ML-r2SCAN gives SbTaO4 in P4/nnc an ε(0) of 81.

ML-r2SCAN gives Ni11O10 in P-3m1 an ε(0) of 13.2.